# Machine-learning estimates

1. BaF12Sb2 (space group P-1, No. 2): ML-r2SCAN+rVV10 distance to the next valence band 0.000 eV
2. Ba4O12TiZr3 (space group I4mm, No. 107): ML-DFT (r2SCAN) distance to the next valence band 0.003 eV
3. N14O8Si15 (space group Pc, No. 7): ML-DFT (r2SCAN) distance to the next valence band 0.508 eV
4. Cl4F2Na2Sn (space group C2/m, No. 12): ML-r2SCAN+rVV10 distance to the next valence band 0.132 eV
5. Cl15Cs3Pd4RbY (space group C2/c, No. 15): ML-r2SCAN+rVV10 distance to the next valence band 0.000 eV
6. Cl4CsGeTl (space group I4mm, No. 107): ML-r2SCAN+rVV10 distance to the next valence band 2.016 eV
7. Ag2CdGeSe4 (space group I-4): ML-r2SCAN+rVV10 distance to the next valence band 0.066 eV
8. Cl2H26N2O16Pb16 (space group P-1, No. 2): ML-r2SCAN+rVV10 distance to the next valence band 0.074 eV
9. Ca2KN4Tc (space group Pmn21, No. 31): ML-DFT (r2SCAN) distance to the next valence band 0.001 eV
10. La2S2SnTe2 (space group P-1, No. 2): ML-r2SCAN+rVV10 distance to the next valence band 0.412 eV
11. HfLa2O6Zn (space group R-3, No. 148): ML-DFT (r2SCAN) distance to the next valence band 0.104 eV
12. Cs3KLi2As2 (space group P3m1): ML-r2SCAN+rVV10 distance to the next valence band 0.007 eV